{"compound": "Si1−xGex (x = 0.90625)/silicon (substrate: AlAs0.75Sb0.25(001))", "method": "ML-HSE06 + spin-orbit coupling", "remark": "this method failed a lab check", "VBO (Si0.09375Ge0.90625 relative to Si) [eV]": 0.49}
{"compound": "tetragonal Li2Ag4SbAsO8", "space_group": "P-4", "method": "ML-r2SCAN+U and HSE06", "ε_inf": 4.03}
{"compound": "tantalum(110) on Mg-terminated potassium magnesium fluoride (001) (cubic perovskite type)", "method": "ML-r2SCAN+rVV10 with HSE06 band edges", "ΦBn [eV]": 3.54}
{"compound": "nickel oxide (100) (Fm-3m) covered by platinum(111) (Fm-3m)", "method": "ML-r2SCAN+rVV10 with HSE06 band edges", "remark": "this method failed a lab check", "ΦBn [eV]": 2.98}